Machine-learning estimates for real and hypothetical materials

- YVO3 (Pnma): ML-r2SCAN energy distance to the next-lowest conduction band with the same spin orientation 0.02 eV
- NiTeO4 (Imma): ML-r2SCAN+U energy distance to the next-lowest conduction band with the same spin orientation 0.92 eV
- Ca2CuMgV2F14 (C2/c): ML-r2SCAN+U energy distance to the next-lowest conduction band with the same spin orientation 0.01 eV
- MgCdMnF6 (C2/m): ML-r2SCAN+U energy distance to the next-lowest conduction band with the same spin orientation 2.09 eV
- Cs2RbEuF6 (P2_1/c): ML-r2SCAN energy distance to the next-lowest conduction band with the same spin orientation 0.00 eV
- Ag2TiV3(PO4)6 (P1): ML-r2SCAN+U energy distance to the next-lowest conduction band with the same spin orientation 0.03 eV
- V4Cr3CoBiO20 (P-1): ML-r2SCAN+U energy distance to the next-lowest conduction band with the same spin orientation 0.03 eV
- CaMn2(BO3)2 (P31m): ML-r2SCAN+U energy distance to the next-lowest conduction band with the same spin orientation 0.97 eV
- TlSr2PuBr8 (P2/m): ML-r2SCAN+rVV10 energy distance to the next-lowest conduction band with the same spin orientation 0.04 eV
- FrNiMoF6 (Imma): ML-r2SCAN+U energy distance to the next-lowest conduction band with the same spin orientation 0.13 eV
- CaNiSi2O6 (P21/c): ML-r2SCAN+U energy distance to the next-lowest conduction band with the same spin orientation 0.00 eV
- AlCrSbO6 (P4_2nm): ML-r2SCAN+U energy distance to the next-lowest conduction band with the same spin orientation 0.00 eV